About these data: all values are estimated by a machine-learned model of the named method and are neither calculated nor measured. Some random noise has been added.

Turning to Fe on Si's site next to interstitial Ru in 4H-SiC (P63mc), the ML-hybrid DFT (HSE06) Eb (neutral defects, energy cost of separating the pair) amounts to about 3.46 eV.
Based on ML-hybrid DFT (HSE06), the pair binding energy (neutral pair from neutral constituents, > 0 is attractive) for a Cu_Si-Fe_i pair in zinc-blende Si0.5Ge0.5 (atomically ordered alloy) is estimated at 1.6 eV.
At the ML-hybrid DFT (HSE06) level, the Eb (neutral defects, > 0 is attractive) for a vacancy on the sulfur sublattice paired with vanadium substituting for zinc in zinc-blende ZnS (F4̄3m, No. 216) is 1.50 eV.
Estimated segregation energy per dopant atom for interstitial Nb at an interface site in the ZrSi$_{2}$ (C49)/SiGe(001) stack (remark: an idealized interface) (ML-DFT (r2SCAN)): -2.0 eV.
The ML-hybrid DFT (HSE06) value of the complex binding energy for neutral defects (energy cost of separating the pair) for a substitutional molybdenum atom next to a substitutional platinum atom in cubic C (Fd-3m) is about 0.7 eV.
Next is a pair made of a single vacancy and a substitutional Be impurity in α-Ge, where ML-hybrid DFT (HSE06) puts the binding energy (positive if they attract) (between neutral defects) at 0.6 eV.
Next is Ag(111) on α-cristobalite-structured SiO$_{2}$(111) with S at an areal density of 6.7 nm^-2 where the two meet (remark: this method failed a lab check: a work of adhesion's change between two substrates), where ML-r²SCAN+rVV10 puts the relaxed work of separation at 0.4 J/m^2.
Property: binding energy (positive if they attract) (between neutral defects); system: a hydrogen atom occupying an oxygen lattice site next to zirconium at an interstitial site in tetragonal GeO2; ML-hybrid DFT (HSE06) value: 2.0 eV.
The ML-DFT (r2SCAN) data give the segregation energy (final minus initial energy as the dopant leaves the semiconductor interior for the best interface site) for an interstitial N atom sitting between the Pt (fcc) film and the Ge(111) surface (remark: an idealized interface) as -1.75 eV.
The short answer is that the ML-DFT (r2SCAN) interfacial work of separation for a layer of TiN(001) on a substrate of Ti-ended Ti$_{3}$SiC$_{2}$(0001) with 4.1 atoms of H per square nanometre sandwiched between them (remark: not checked against measurements) is 1.74 J/m^2.
If ML-DFT (r2SCAN) is used for IrO$_{2}$(100) coated with W(110), with H at 4.7 atoms per nm² at the boundary (remark: not checked against measurements), the resulting film-substrate work of separation (including relaxation, with the impurity remaining on the surface where it is more stable) is 3.06 J/m^2.
As for Be on Ge's site next to Te on O's site in rutile GeO2 (P42/mnm), the binding energy E$_b$ for neutral pair from neutral constituents (> 0 is attractive) with ML-hybrid DFT (HSE06) comes out at 4.2 eV.
If you need the segregation energy per atom (most stable interface position minus a position inside the semiconductor) for an extra Cu atom between lattice sites at the SiGe(110) face beneath a layer of Sb (arsenic type) (remark: an idealized interface), ML-DFT (r2SCAN) gives about -1.27 eV.
ML-hybrid DFT (HSE06) predicts the E<sub>b</sub> (neutral pair from neutral constituents, positive means attraction) for Ge on Hf's site next to Ge on Si's site in HfSiO4 (I41/amd) to be 0.6 eV.
